a-La2O3-Ta2O5-HfO2 (33.3 mol% HfO2 and 29.2 mol% Ta2O5, balance La2O3); ML-r2SCAN with HSE06's shift (remark: a learned potential made the glass; this method failed a lab check); predicted optical band gap E_g from the Tauc plot 5.1 eV